{"formula": "Ca₆ZnGaAg", "sg": "No. 71", "xc": "ML-r2SCAN meta-GGA", "total density of states (TDOS) at EF [per eV per atom]": 0.60}